Surrogate-model predictions

With ML-estimated HSE06, we obtain for W at a Hf site next to a Na_i interstitial in polar orthorhombic HfO2 an energy gain upon W_Hf(-4) + Na_i(-1) → W_Hf–Na_i(-5) of 1.44 eV.
Calculations on a complex of Y at a site normally held by Ga and one K atom in an interstitial position at nearest-neighbour separation in wurtzite GaN with surrogate HSE06 yield a charge-neutral pair binding energy of 0.11 eV.
Calculations on the Fe_i defect adjacent to the V_Al defect in wurtzite AlN with ML-predicted HSE06 yield a binding energy, neutral complex from neutral partners of 5.56 eV.